Machine-learning estimates, not calculations

## R-3m PdCoO2(0001) on P-6m2 MoC(10-10)
ML-r²SCAN+rVV10 results
work of separation: 5.3 J m⁻²